A fitted model's guesses for known or invented materials (not calculations)

Zr on La's site in La3Mo4O16F (P-1) was studied in ML-DFT-HSE06 (remark: further charges may be stable), where its ε(0/-1) − E_v equals 5.05 eV.

Within an ML model of a dielectric-dependent hybrid + spin-orbit coupling, LaInO3/K0.5Ag0.5Ta0.25Nb0.75O3 on SrTiO3(001) (remark: this method failed a lab check) is found to have a valence band offset E_v(LaInO3) − E_v(K0.5Ag0.5Ta0.25Nb0.75O3) of -0.15 eV.

ZrY5La3O14 (P321, #150) was studied in ML-DFT-r2SCAN, where its ion-clamped dielectric constant equals 4.10.

Within ML-r²SCAN+rVV10 with HSE06 band edges, R-3c InF3(10-14) on Pnnm FeAs2(010) is found to have a valence band offset E_v(InF3) − E_v(FeAs2) of -4.57 eV.

the HfRh–CdZnTe2(001) interface was studied in ML-DFT-r2SCAN, where its specific interface energy γ_i equals 0.48 J m-2.

La3CBi (Cmmm, #65) was studied in ML-r²SCAN+rVV10, where its shear modulus of elasticity equals 31.5 GPa.

cobalt(0001) on an yttrium orthoaluminate (010) (orthorhombic perovskite type) substrate was studied in ML-r²SCAN+rVV10 (remark: this method failed a lab check), where its interface separation energy equals 2.12 J m-2.

Within ML-DFT-r2SCAN, Ga3Rh9Er2 (100) (C2/c, #15) is found to have a surface energy per unit area of 1.89 J m-2.